Estimates, from a fitted model

# ML-estimated static dielectric constant; ML-estimated total thermal conductivity [W/(m K)]
Ni3Se6Te (R3): 18.3, 6.4
Hf0.1Ti0.9SiO4: 13.9, 5.0
Gd2SiO4(CN2): 12.2, 3.0
Na3B6Se10I: 7.6, 1.5
Cu0.2Ba1.8CdB2O6: 10.2, 2.3
calcium hydride fluoride: 8.3, 5.0
ZrPbSiO6: 18.5, 4.6
Ca0.97Fe0.03O: 12.6, 12
SiPd2O4: 7.4, 9
CsMnF5: 5.6, 1.1
Ca0.76Sr0.24MnS3: 13.8, 1.5
Ag3AlP2: 19.3, 1.6
MnZrO3: 20.0, 3.9
ErScO3: 23.4, 2.8
copper(II) tantalate: 28.4, 4.9
Eu2Ge2O7: 11.7, 4.4
Ta0.27Nb0.73AgO3: 275, 1.4
Bi0.4Y0.6VO4: 22.2, 2.4
La7Sb3Pb6O24: 38.0, 1.1
Pr2ZrW4S2O23: 12.2, 1.8
Ta4NiO11: 31.6, 3.4
Cu4S(SeS3)3: 9.1, 1.7
H2TiGe3O9: 15.8, 3.1
Dy4Ge2S3O7: 14.7, 2.2